Estimates from a network trained on simulations for real and hypothetical materials:

Calculations on the hexagonal indium nitride (10-10)/orthorhombic germanium selenide (100) interface with ML-r2SCAN+rVV10 (remark: this method failed a lab check) yield a work per unit area to separate the interface into two free surfaces of 1.12 J m⁻². Calculations on P63mc MgTe(11-20) on R-3m AgScO2(0001) with ML-r2SCAN+rVV10 (remark: this method failed a lab check) yield a work per unit area to separate the interface into two free surfaces of 1.39 J m⁻². With ML-r2SCAN+rVV10, we obtain for I4/mmm Li2CN2(100) on Pnma Sr2Sn(100) (remark: this method failed a lab check) a work per unit area to separate the interface into two free surfaces of 0.56 J m⁻². Calculations on the cubic V3Sn(100)/tetragonal titanium diantimonide (110) interface, lattice match 2 with ML-r2SCAN+rVV10 (remark: this method failed a lab check) yield a work per unit area to separate the interface into two free surfaces of 2.76 J m⁻². With ML-r2SCAN+rVV10, we obtain for the cubic gallium antimonide (110)/cubic HfW2(111) interface (remark: this method failed a lab check) a work per unit area to separate the interface into two free surfaces of 3.09 J m⁻². With ML-r2SCAN+rVV10, we obtain for the hexagonal lanthanum(0001)/monoclinic V2Se9(110) interface (remark: this method failed a lab check) a work per unit area to separate the interface into two free surfaces of 3.11 J m⁻². Calculations on Pnnm CrB4(100) on P21/c La2SiO5(100) with ML-r2SCAN+rVV10 (remark: this method failed a lab check) yield a work per unit area to separate the interface into two free surfaces of 1.85 J m⁻². Calculations on the rhombohedral nickel subsulfide (01-12)/cubic copper(I) iodide (110) interface with ML-r2SCAN+rVV10 (remark: this method failed a lab check) yield a work per unit area to separate the interface into two free surfaces of 0.66 J m⁻². With ML-r2SCAN+rVV10, we obtain for the trigonal SrMg2As2(10-11)/tetragonal barium trisulfide (101) interface, lattice match 2 (remark: this method failed a lab check) a work per unit area to separate the interface into two free surfaces of 0.62 J m⁻². Calculations on the cubic sodium selenide (111)/cubic tetracalcium trialuminate (100) interface with ML-r2SCAN+rVV10 (remark: this method failed a lab check) yield a work per unit area to separate the interface into two free surfaces of 0.93 J m⁻². With ML-r2SCAN+rVV10, we obtain for Cmcm TiSi2(010) on Fm-3m Rh(111) (remark: this method failed a lab check) a work per unit area to separate the interface into two free surfaces of 5.19 J m⁻². With ML-r2SCAN+rVV10, we obtain for the cubic strontium selenide (100)/cubic tantalum nitride (100) interface (remark: this method failed a lab check) a work per unit area to separate the interface into two free surfaces of 0.72 J m⁻².